Estimates for ideal, clean interfaces

## cubic V3Ge(110) grown on rhombohedral LaCuO3(10-14)
surrogate r²SCAN+rVV10 results
ideal work of separation (W_sep): 6.2 J m-2

## hexagonal Nb3Se4(10-10) grown on cubic NbRuSb(110)
surrogate r²SCAN+rVV10 results
remark: this method failed a lab check: work of separation
ideal work of separation (W_sep): 1.6 J m-2

## TiO2(100) [P42/mnm] grown on anti-Ruddlesden–Popper Ca4Bi2O(001)
surrogate r²SCAN+rVV10 results
ideal work of separation (W_sep): 1 J m-2

## α-SrTa2O6(100) grown on double perovskite Ca3WO6(10-1)
surrogate r²SCAN+rVV10 results
ideal work of separation (W_sep): 2.1 J m-2

## cubic V3Si(100) grown on δ-NbN(100)
surrogate r²SCAN+rVV10 results
ideal work of separation (W_sep): 3 J m-2

## C15 ZrW2(110) grown on tetragonal CuAlSe2(110)
surrogate r²SCAN+rVV10 results
remark: this method failed a lab check: work of separation
ideal work of separation (W_sep): 2.9 J m-2

## Fm-3m Pd(110) on C2/m CoGe(100)
surrogate r²SCAN+rVV10 results
ideal work of separation (W_sep): 4.2 J m-2

## Pm-3m LaCd(110) on P63mc MoN(10-10)
surrogate r²SCAN+rVV10 results
ideal work of separation (W_sep): 2.9 J m-2

## rhombohedral Ni3C(01-12) grown on hexagonal NbSi2(10-10)
surrogate r²SCAN+rVV10 results
ideal work of separation (W_sep): 4.6 J m-2

## ε-GaSe(0001) grown on anti-Ruddlesden-Popper Ca4P2O(001)
surrogate r²SCAN+rVV10 results
ideal work of separation (W_sep): 0.4 J m-2

## tetragonal Nb4O5(100) grown on tetragonal AlInP2(112) [zincblende (110)]
surrogate r²SCAN+rVV10 results
remark: this method failed a lab check: work of separation
ideal work of separation (W_sep): 2.3 J m-2

## tetragonal Zr3Ge(100) grown on cubic Ir(100)
surrogate r²SCAN+rVV10 results
ideal work of separation (W_sep): 5.6 J m-2